Surrogate-model predictions

{"formula": "baddeleyite-type HfO2", "case": "substitutional Na on the Hf site and the H interstitial on neighbouring sites", "xc": "ML-HSE06", "remark": "shallow levels aren't counted", "0/-2 ionization level above the VBM [eV]": 1.4}